Estimates, from a fitted model

# ML-estimated direct gap [eV]; ML-estimated T_m [K]; ML-estimated Debye temperature [kelvins]
Pnma Sn0.96In0.04S, 1.3 1072 221
Cr2Fe0.4Ca0.6Te4, 0.41 1232 205
RbZnAsS4, 3.1 882 209
Cs2AgBi0.53Sb0.47Br6, 2.4 811 138
Ba6Pr4Ga6O21, 5.5 1798 381
SnSbIr, 0.75 1598 284
Cm IrB3As3, 1.5 1604 461
Tl4GeSe3, 0.73 782 129
SrMgSi, 0.34 1475 370
Rb2Sr3GeBr6Cl6, 4.9 795 167
Eu10Al8Ga2CoAs21, 1.1 1468 250
GeS0.2Se0.8, 1.3 863 229
Rh2CuSe3O10, 1.8 979 313
KBiMo2O8, 3.5 1084 268
HfRhSb, 2.1 2031 297
P-3m1 Rb2Ge2Pd, 1.4 939 164
SeS3, 2.6 391 168
NiGa2S3.8Se0.2, 1.6 1336 277
Cu2Ir3Br13, 1.0 588 132
AgSc0.95Ti0.05O2, 3.9 1911 368
BaSnN2, 2.1 1588 308
TaTeF6C2Cl5, 3.3 390 148
Sn0.9Sb0.1S2, 2.4 954 229
Rb3Tl6In7Te3S12, 2.2 979 154
Hf0.8Zr0.2N1.2, 1.6 2952 490
LiTmFe2O5, 2.1 1672 481
C2/m Sb4Sr7S13, 2.6 1273 236
P0.5Hf0.21N0.79O1.5, 5.8 992 342
Al4O4Si, 3.8 1738 634
Cs2AgBiBr2.5I3.5, 2.2 807 123
AlIn6Te10, 1.3 966 159
R-3c Na2Ta3.96Pr0.04O11, 4.5 1907 396